{"formula": "Sc2ZrZn4", "sg": "Immm", "xc": "ML-r2SCAN meta-GGA", "vt [km s⁻¹]": 3.0}
{"formula": "Ga5Ge3C", "sg": "P6_3/mcm, #193", "xc": "ML-r2SCAN meta-GGA", "vt [km s⁻¹]": 2.5}
{"formula": "Sc3Mn2Pd4", "sg": "P-1", "xc": "ML-r2SCAN meta-GGA", "vt [km s⁻¹]": 2.5}
{"formula": "ScVAl4", "sg": "P6/mmm, #191", "xc": "ML-r2SCAN meta-GGA", "vt [km s⁻¹]": 4.8}
{"formula": "ordered CrCo2Sn0.5Ge0.5N", "sg": "Cmmm, #65", "xc": "ML-r2SCAN meta-GGA", "vt [km s⁻¹]": 3.3}
{"formula": "Hf5Mo6Zn", "sg": "Immm, #71", "xc": "ML-r2SCAN meta-GGA", "vt [km s⁻¹]": 2.2}
{"formula": "Sc3NiPd2Sn3", "sg": "P-62m, #189", "xc": "ML-r2SCAN meta-GGA", "vt [km s⁻¹]": 2.8}
{"formula": "Cu3MnSe2Te2", "sg": "P-4m2", "xc": "ML-r2SCAN meta-GGA", "vt [km s⁻¹]": 1.6}
{"formula": "Al5Zn4Ga", "sg": "P4/mmm", "xc": "ML-r2SCAN meta-GGA", "vt [km s⁻¹]": 2.2}
{"formula": "TaNbGa4NiAg3", "sg": "I-4, #82", "xc": "ML-r2SCAN meta-GGA", "vt [km s⁻¹]": 2.3}
{"formula": "InTaF6", "sg": "R-3, #148", "xc": "ML-r2SCAN meta-GGA", "vt [km s⁻¹]": 1.05}
{"formula": "Ba2MoO4", "sg": "Pbca", "xc": "ML-r²SCAN+U", "vt [km s⁻¹]": 2.7}
{"formula": "CaSc2Ga2O7", "sg": "C2, #5", "xc": "ML-r2SCAN meta-GGA", "vt [km s⁻¹]": 3.6}
{"formula": "TiMn3S5", "sg": "Cmm2", "xc": "ML-r2SCAN meta-GGA", "vt [km s⁻¹]": 2.7}
{"formula": "Y6InTeS5", "sg": "C2/m, #12", "xc": "ML-r²SCAN+rVV10", "vt [km s⁻¹]": 3.0}
{"formula": "Tc5Sn6", "sg": "Immm, #71", "xc": "ML-r2SCAN meta-GGA", "vt [km s⁻¹]": 2.7}
{"formula": "In2NiH12C10S8", "sg": "P-3m1", "xc": "ML-r²SCAN+rVV10", "vt [km s⁻¹]": 2.0}
{"formula": "MnAgW2O8", "sg": "P-1, #2", "xc": "ML-r2SCAN meta-GGA", "vt [km s⁻¹]": 2.3}
{"formula": "Ra2CaIn2As4", "sg": "C2/m, #12", "xc": "ML-r²SCAN+rVV10", "vt [km s⁻¹]": 2.0}
{"formula": "Ti4MgSn4", "sg": "C2/m", "xc": "ML-r2SCAN meta-GGA", "vt [km s⁻¹]": 2.9}
{"formula": "LiSmTiO4", "sg": "P4/nmm, #129", "xc": "ML-r2SCAN meta-GGA", "vt [km s⁻¹]": 3.5}
{"formula": "Pd3CuSe", "sg": "Pa-3, #205", "xc": "ML-r2SCAN meta-GGA", "vt [km s⁻¹]": 1.6}
{"formula": "Sc6NiCu5", "sg": "Immm", "xc": "ML-r2SCAN meta-GGA", "vt [km s⁻¹]": 2.9}
{"formula": "Au3GaSn2", "sg": "Imm2", "xc": "ML-r2SCAN meta-GGA", "vt [km s⁻¹]": 1.3}